* orthorhombic Rh3Ge4 (No. 62), rhodium interstitial migration, path: the easiest: ML-r2SCAN on a learned potential's paths migration barrier 0.92 eV
* RhSnBi (F-43m), Rh and Bi on each other's sites, charge: 0: ML-r2SCAN close anti-site pair energy 2.72 eV
* Ir3Ge7(100) [Im-3m] on top of CaO(100) [Fm-3m]: ML-r2SCAN+rVV10 with HSE06 band edges (remark: this method failed a lab check) n-SBH 2.11 eV
* interface of La0.5Bi0.5YO3 with BaZrO3 (substrate: LaScO3(001)): an ML model of a dielectric-dependent hybrid + SOC (remark: this method failed a lab check) hole barrier from the first layer into the second layer 1.30 eV
* interface of GaAs0.5625Sb0.4375 with In0.25Ga0.75As (substrate: InP(001)): ML-HSE06 + SOC (remark: this method failed a lab check) electron barrier from the first layer into the second layer -0.35 eV
* rhombohedral TmBiTe3 (No. 160): ML-r2SCAN+U+rVV10 (remark: 4f levels left out) predicted band gap 1.27 eV
* rhombohedral La2SbTe (No. 166): ML-r2SCAN predicted band gap 0.00 eV
* Ta host with Ca solute at T = 600 K: ML-r2SCAN grain-boundary segregation free energy ΔG_seg -1.18 eV
* orthorhombic Sr3ScBi3 (No. 64), Pb_{Bi} center: an ML model of the study of a defect (r2SCAN+rVV10, against HSE06's band edges, with one trapped carrier's self-interaction removed) (remark: further charges may be stable) formation energy of the defect with the Fermi level at mid-gap, under growth conditions that favour it 0.59 eV
* scheelite-type BaWO4(101)/Ti(0001) interface: ML-r2SCAN+rVV10 with HSE06 band edges n-SBH 1.10 eV
* rhombohedral Li2Se2 (No. 166): ML-r2SCAN r2SCAN-calculated ε_inf 5.78
* hexagonal Ca3Al2O6 (No. 194): ML-r2SCAN r2SCAN-calculated ε_inf 3.03